formula	functional	remark	form. energy [eV atom⁻¹]
amorphous Sb55Al45 oxide	ML-r²SCAN	a learned potential made the glass	-2.32
amorphous aluminum silicon yttrium oxide (Al$_{0.52}$Si$_{0.34}$Y$_{0.14}$O$_{1.67}$)	ML-r²SCAN	a learned potential made the glass	-3.15
amorphous Al-Mg-Si-O (cation ratio Al:Mg:Si = 83:12:5)	ML-r²SCAN	a learned potential made the glass	-3.08
amorphous Te-As-Si-Ge (23 at.% As, 16 at.% Si and 15 at.% Ge, balance Te)	ML-r2SCAN+D3	a learned potential made the glass	0.06
amorphous Te-Sb-As-Se (20 at.% Sb, 16 at.% As and 9 at.% Se, balance Te)	ML-r2SCAN+D3	a learned potential made the glass	0.04
amorphous Se-As-Al (31 at.% As and 10 at.% Al, balance Se)	ML-r2SCAN+D3	a learned potential made the glass	-0.20
amorphous Si55La34Y11 oxynitride with 13% N	ML-r²SCAN	a learned potential made the glass	-3.06
amorphous Ga28Sb10As8Te45Se9	ML-r2SCAN+D3	a learned potential made the glass	-0.22
amorphous SiLaTiON (21.8 at.% Si, 16 at.% La, 1.2 at.% Ti, 43.3 at.% O and 17.7 at.% N)	ML-r²SCAN	a learned potential made the glass	-2.72
amorphous Si61Al39 oxynitride with 23% N	ML-r²SCAN	a learned potential made the glass	-2.48
amorphous Se-Te-Sn (24 at.% Te and 3 at.% Sn, balance Se)	ML-r2SCAN+D3	a learned potential made the glass	0.06
amorphous As23Al24Sb8Se45	ML-r2SCAN+D3	a learned potential made the glass	-0.52
amorphous Sc64Al27Y9 oxynitride with 20% N	ML-r²SCAN	a learned potential made the glass	-3.00
amorphous Te-Si-Se-Sb (7 at.% Si, 5 at.% Se and 4 at.% Sb, balance Te)	ML-r2SCAN+D3	a learned potential made the glass	0.07
amorphous Si72Mg20Sc8 oxide	ML-r²SCAN	a learned potential made the glass	-2.96
amorphous Mg55Si41Ti4 oxynitride with 32% N	ML-r²SCAN	a learned potential made the glass	-2.30
amorphous Si55La45 oxynitride with 40% N	ML-r²SCAN	a learned potential made the glass	-2.53
amorphous YSiON (21.2 at.% Y, 17.3 at.% Si, 51.7 at.% O and 9.8 at.% N)	ML-r²SCAN	a learned potential made the glass	-3.10
amorphous Ge45Te39Se16	ML-r2SCAN+D3	a learned potential made the glass	0.00
amorphous GaLaTiON (32.9 at.% Ga, 5.7 at.% La, 2 at.% Ti, 54 at.% O and 5.3 at.% N)	ML-r²SCAN	a learned potential made the glass	-2.35
amorphous Se-Te-As-Ga (27 at.% Te, 25 at.% As and 4 at.% Ga, balance Se)	ML-r2SCAN+D3	a learned potential made the glass	-0.02
amorphous Si61Ta27Sc12 oxynitride with 6% N	ML-r²SCAN	a learned potential made the glass	-2.86
amorphous silicon magnesium aluminum oxide (Si$_{0.52}$Mg$_{0.3}$Al$_{0.18}$O$_{1.61}$)	ML-r²SCAN	a learned potential made the glass	-2.96
amorphous Ti51Si32Y17 oxynitride with 20% N	ML-r²SCAN	a learned potential made the glass	-2.70
amorphous Al50Ta28Sr22 oxide	ML-r²SCAN	a learned potential made the glass	-3.15
amorphous Se-Ge-Si-Ga (22 at.% Ge, 8 at.% Si and 5 at.% Ga, balance Se)	ML-r2SCAN+D3	a learned potential made the glass	-0.27
amorphous Al72Si12Mg11Sc5 oxide	ML-r²SCAN	a learned potential made the glass	-3.11
amorphous La54Si35Ti11 oxynitride with 10% N	ML-r²SCAN	a learned potential made the glass	-3.21
amorphous As-Te-Se-Ga (28 at.% Te, 20 at.% Se and 15 at.% Ga, balance As)	ML-r2SCAN+D3	a learned potential made the glass	-0.10
amorphous Ga20As10Te52Se18	ML-r2SCAN+D3	a learned potential made the glass	-0.15
amorphous Ga55Mg45 oxynitride with 37% N	ML-r²SCAN	a learned potential made the glass	-1.80
amorphous silicon magnesium tantalum titanium oxide (Si$_{0.43}$Mg$_{0.29}$Ta$_{0.2}$Ti$_{0.08}$O$_{1.81}$)	ML-r²SCAN	a learned potential made the glass	-2.95